Surrogate-model predictions

orthorhombic perovskite BaTiO₃(100) deposited on cubic GaSb(100) | ML-r2SCAN+rVV10 | ideal work of separation 0.85 J m-2
orthorhombic IrGe(001) deposited on orthorhombic Cs₂Se₃(110) | ML-r2SCAN+rVV10 (remark: this method failed a lab check: work of separation) | ideal work of separation 0.77 J m-2
tetragonal FePt(100) deposited on tetragonal TaAs(103) | ML-r2SCAN+rVV10 | ideal work of separation 3.15 J m-2
cubic SrS(100) deposited on SiC(110) [F-43m] | ML-r2SCAN+rVV10 | ideal work of separation 0.71 J m-2
cubic GaN(110) deposited on tetragonal TlInSe₂(110) | ML-r2SCAN+rVV10 | ideal work of separation 0.79 J m-2
hexagonal MoP(10-10) deposited on rhombohedral Bi₂Te₃(0001) | ML-r2SCAN+rVV10 (remark: this method failed a lab check: work of separation) | ideal work of separation 0.53 J m-2
Fd-3m MgIn2S4(100) on P4/nmm Bi2OS2(001) | ML-r2SCAN+rVV10 | ideal work of separation 0.32 J m-2
I4/mmm NbGa3(001) on Pa-3 CuS2(100) | ML-r2SCAN+rVV10 | ideal work of separation 1.61 J m-2